Machine-learning estimates, not calculations

Formula & Symmetry & System & Method & Remark & Result \\
\hline
monoclinic HfO2 & P21/c & Re atom occupying a Hf site next to interstitial Be & surrogate HSE06 & shallow levels aren't counted & transition level for +3/+2 relative to the VBM 3.17 eV \\
α-Al2O3 & R-3c & Be on Al's site next to F on O's site & ML-estimated HSE06 & - & binding energy at E_F = the valence band's top -0.31 eV \\
SiC & P63mc & I migration by the vacancy mechanism, 4H, on C's site, paired with a vacancy of C, charge -1 & estimated r2SCAN & - & kinetic barrier to long-range diffusion 4.22 eV \\
bixbyite In2O3 & - & Hf on In's site next to a vacancy of O & estimated HSE06 & shallow levels aren't counted & +3/+1 ionization level above the VBM 2.38 eV \\
CuAu-type InGaAs2 & - & substitutional Al on the In site with substitutional N on the As site as its nearest neighbour, an ordered alloy & estimated HSE06 & - & binding energy (positive if they attract) (between neutral defects) -0.03 eV \\
zinc-blende GaP & F-43m & nearest-neighbor pair of Mg on the Ga site and Be substituting for Ga & estimated HSE06 & - & defect-pair binding energy for Be_Ga(-1) + Mg_Ga(-1) → Be_Ga–Mg_Ga(-2) -0.32 eV \\
Hf0.5Zr0.5O2 in hafnia's polar orthorhombic form, with Hf and Zr in alternate (001) planes & - & empty Zr lattice site in the first coordination shell of the La-on-Zr substitution & surrogate HSE06 & shallow levels aren't counted & transition level below conduction band (+1/0) 4.84 eV \\
BN & P63/mmc & interstitial Bi atoms [0], hexagonal & ML-predicted r2SCAN & - & hopping barrier for long-range diffusion 0.31 eV \\